Crystal  Method  Remark  Gate electrode EWF [eV]
amorphous HfO2 with a Hf3Ru metal gate  ML-r2SCAN meta-GGA  a learned potential made the glass; this method failed a lab check  3.5
amorphous Al2O3 with an Y3Ti metal gate  ML-r2SCAN meta-GGA  a learned potential made the glass; this method failed a lab check  3.4
amorphous HfO2 with a crystalline TaNbN2 metal gate, interfacial oxygen 7 nm⁻²  ML-r2SCAN meta-GGA  a learned potential made the glass; this method failed a lab check  5.3
amorphous ZrO2 with a crystalline Hf3MoN4 metal gate, interfacial oxygen 7 nm⁻²  ML-r2SCAN meta-GGA  a learned potential made the glass; this method failed a lab check  4.5
HfSb on amorphous HfSiO4  ML-r2SCAN meta-GGA  a learned potential made the glass; this method failed a lab check  4.2
amorphous ZrO2 with a Mo3Ta metal gate  ML-r2SCAN meta-GGA  a learned potential made the glass; this method failed a lab check  4.0
amorphous SiO2 with a crystalline HfNbN2 metal gate  ML-r2SCAN meta-GGA  a learned potential made the glass; this method failed a lab check  4.7
amorphous HfO2 with an AlTc metal gate  ML-r2SCAN meta-GGA  a learned potential made the glass; this method failed a lab check  3.8
amorphous Al2O3 with a largely disordered InZr metal gate  ML-r2SCAN meta-GGA  a learned potential made the glass; this method failed a lab check  3.8
Ti3Nb on amorphous SiO2  ML-r2SCAN meta-GGA  a learned potential made the glass; this method failed a lab check  3.8
amorphous Al2O3 with an OsV metal gate  ML-r2SCAN meta-GGA  a learned potential made the glass; this method failed a lab check  4.2
amorphous ZrO2 with an AlHf metal gate, interfacial oxygen 4.5 nm⁻²  ML-r2SCAN meta-GGA  a learned potential made the glass; this method failed a lab check  3.6
Sr3Ir on amorphous Al2O3 with 7 O/nm² between them  ML-r2SCAN meta-GGA  a learned potential made the glass; this method failed a lab check  3.3
amorphous HfO2 with a Mo3Rh metal gate  ML-r2SCAN meta-GGA  a learned potential made the glass; this method failed a lab check  4.0
amorphous HfO2 with a CaRu metal gate, interfacial oxygen 7 nm⁻²  ML-r2SCAN meta-GGA  a learned potential made the glass; this method failed a lab check  3.5
amorphous Al2O3 with a crystalline W3ZrC4 metal gate  ML-r2SCAN meta-GGA  a learned potential made the glass; this method failed a lab check  4.0
largely disordered Ru3Lu on amorphous HfSiO4 with 2 O/nm² between them  ML-r2SCAN meta-GGA  a learned potential made the glass; this method failed a lab check  4.3
amorphous ZrO2 with a crystalline Cr3Nb metal gate, interfacial oxygen 7 nm⁻²  ML-r2SCAN meta-GGA  a learned potential made the glass; this method failed a lab check  4.2
Y3La on amorphous HfO2  ML-r2SCAN meta-GGA  a learned potential made the glass; this method failed a lab check  3.3
amorphous HfSiO4 with a Ru metal gate  ML-r2SCAN meta-GGA  a learned potential made the glass; this method failed a lab check  4.6
amorphous HfSiO4 with a largely disordered LaMg metal gate  ML-r2SCAN meta-GGA  a learned potential made the glass; this method failed a lab check  3.6
amorphous SiO2 with a Ti3Be metal gate  ML-r2SCAN meta-GGA  a learned potential made the glass; this method failed a lab check  3.7
amorphous Al2O3 with a Mn3Zr metal gate, interfacial oxygen 4.5 nm⁻²  ML-r2SCAN meta-GGA  a learned potential made the glass; this method failed a lab check  4.0
ReSi on amorphous Al2O3  ML-r2SCAN meta-GGA  a learned potential made the glass; this method failed a lab check  4.1